La2Y2Bi2Te2O7 (space group C2/m) was studied in ML-r2SCAN+rVV10, where its average LTC at room temperature excluding isotope scattering, from r2SCAN Boltzmann transport calculations equals 3.5 W m-1 K-1.
Within ML-DD-RSH-CAM, the Cr_{Cd} defect in magnesium cadmium zinc selenide MgCdZn2Se4 (space group I-42m) (remark: further charges may be stable) is found to have a trap level Et − Ev (+/0) of 0.87 eV.
the gadolinium titanium vanadium oxide Gd2TiV3O10 (space group Pbca) was studied in ML-r2SCAN+U, where its formation enthalpy equals -3.14 eV/atom.
Within ML-r2SCAN with HSE06 band edges, a ScIn3 contact to AlGaN2(10-10) (remark: this method failed a lab check) is found to have a Schottky barrier Φn of 1.44 eV.
KHV2O6 (space group C2/m) was studied in ML-r2SCAN, where its static dielectric constant κ equals 9.5.
Within ML-r2SCAN+rVV10, Cs2LaYCd2Se6 (space group P2/m) is found to have a bulk modulus B0 of 30.5 GPa.
Within ML-optB86b-vdW, ordered KI0.5Br0.5 (space group P-1) is found to have a formation enthalpy of -1.63 eV/atom.
The (110) face of promethium selenide PmSe (space group Fm-3m) was studied in ML-r2SCAN, where its specific surface energy equals 0.86 J/m².
amorphous Te0.5La0.46Ti0.04O1.77 was studied in ML-r2SCAN+rVV10 (remark: a learned potential made the glass), where its formation energy E_f equals -2.37 eV/atom.
Within ML-r2SCAN+rVV10, Rb2Zn2AsP (space group P-6m2) is found to have a hole mass of 0.39 m_0.
The Cr_{Cu} defect in Cu2Al2SeS3 (space group C2) was studied in ML-DD-RSH-CAM (remark: further charges may be stable), where its trap level Et − Ev (+/0) equals 1.75 eV.
Within ML-r2SCAN, Ti3In8Zn3 (space group Immm) is found to have a formation enthalpy of -0.08 eV/atom.
The (111) face of indium niobium oxide InNbO4 (space group Pnc2) (from the bulk band edges) was studied in ML-r2SCAN, where its ionisation energy equals 7.67 eV.
Within ML-r2SCAN, Ca7Ag3MoP4Rh4 (space group R3m) is found to have a modulus of elasticity in shear of 33.6 GPa.
The (100) face of LaCo4Al intermetallic (space group Cmmm) was studied in ML-PBEsol, where its work function Φ equals 3.77 eV.
Zn5Cu5Te8Ir2 (space group P3m1) was studied in ML-r2SCAN, where its predicted band gap Eg equals 0.00 eV.